TeO3(11-20) with a NbRh3(111) overlayer / ML-r2SCAN+rVV10 with HSE06 band edges (remark: this method failed a lab check) / electron barrier -0.20 eV
Cd2(NbO4)F [No. 57] / ML-DFT (r2SCAN) / mean electron mass 0.47 m_e